Source of all values: a machine-learned model estimating the named method's output, not calculations or measurements. Some random noise has been added.

Property: work of adhesion (energy per area to part the interface into relaxed surfaces, leaving the impurity where the energy is lower); system: Pb(111) in contact with YF3(111) across an interface containing 3.4e14 Cl atoms per square centimetre (remark: not checked against measurements); ML-predicted r2SCAN value: 0.1 J/m².
If ML-predicted HSE06 is used for the complex formed when an extra Ru atom between lattice sites joins the SbV complex in diamond-cubic Ge (Fd-3m), the resulting interstitial detachment energy (cost of moving the added interstitial far from the cluster, all species neutral) is 3.49 eV.
Evaluating the pair binding energy (neutral pair from neutral constituents, > 0 is attractive) for a Sb_O-S_i pair in cubic Y2O3 with ML-predicted HSE06 gives 1.37 eV.
Based on ML-predicted HSE06, the E_bind (energy released on pairing) for neutral pair from neutral constituents for the H-Ag pair (Hᵢ–Ag_Zr) in HfZrO₄ (hafnium zirconate) (No. 7, chemically ordered alloy) is estimated at 4.1 eV.
Estimated work of separation for an overlayer of Ru(0001) on RuO2(110) with a sheet density of 1.0e15 Cr atoms per cm² at the buried interface (remark: not checked against measurements) (ML-predicted r2SCAN): 3.2 J/m².
In this work, the interfacial work of separation for In(101) bonded to NaF(001) with an amount of Mg equivalent to 1/3 ML in between (remark: not checked against measurements) at the ML-predicted r2SCAN level is 0.4 J/m².
Evaluating the relaxed interfacial work of separation for a layer of Pb(111) on a substrate of B-terminated TaB2(0001) with 10.8 C atoms per square nanometre sandwiched between them (remark: not checked against measurements) with ML-predicted r2SCAN gives about 0.1 J/m².
Applied to the CoAl(110)/Hf-terminated HfB2(0001) boundary decorated with S at an areal density of 2.4 nm^-2 (remark: not checked against measurements), ML-predicted r2SCAN gives the relaxed separation work as about 2.78 J/m².
Turning to C at an interstitial site at the interface of Ge(100) with an overlayer of Mo3Si (remark: an idealized interface), the ML-predicted r2SCAN segregation energy amounts to -2.6 eV.
Question: For the Cu interstitial sitting between the V (bcc) film and the Ge(100) surface (remark: an idealized interface), what is the interfacial segregation energy (energy at the preferred interface site, taking the semiconductor interior as zero) in ML-predicted r2SCAN? Answer: -1.7 eV.
The predicted segregation energy (negative when the best interface site is more stable than a site inside the semiconductor) for substitutional S on the Ge site at the boundary between Ge(100) and a film of Ru (remark: an idealized interface), using ML-predicted r2SCAN, is -2.4 eV.
For a system consisting of an interface between Ni3Sn4 and Si(111) containing substitutional Sn (remark: an idealized interface), the ML-predicted r2SCAN segregation energy per dopant atom is about -0.5 eV.
ML-predicted r²SCAN+rVV10 predicts the relaxed separation energy per unit area for an interface holding B at an areal density of 12.4 nm^-2 between Sr(001) and LaScO3(100) (remark: this method failed a lab check: a work of adhesion's change between two substrates) to be 0.7 J/m².
Going by ML-predicted r2SCAN, the work of adhesion (energy per area to part the interface into relaxed surfaces, leaving the impurity where the energy is lower) for Au(111) on B-terminated NbB2(0001) with 1.2e15 Ti atoms per square centimetre trapped beneath the film (remark: not checked against measurements) should be about 3.8 J/m².
ML-predicted r²SCAN+rVV10 | the TiN(001)-on-Mo-terminated Mo3Si(110) interface carrying H at a dose of 1.1e15 cm^-2 (remark: this method has passed no lab check, and failed one on pairs that react) | interfacial work of separation (both surfaces relaxed, impurity retained by the one that binds it more strongly) | 1.8 J/m²
The value we adopt for the ML-predicted r2SCAN energy of segregation (dopant at the optimal interface site minus dopant in the semiconductor) of an interface between Ti5Si3 and Ge(110) containing one H atom in an interstitial position (remark: an idealized interface) is about -1.9 eV.
If you need the relaxed work of separation for an overlayer of Tl(0001) on polar orthorhombic hafnia-structured HfO2(210) with 9.6 F atoms per square nanometre at the buried interface (remark: this method failed a lab check: a work of adhesion's change between two substrates), ML-predicted r²SCAN+rVV10 gives about 1.5 J/m².
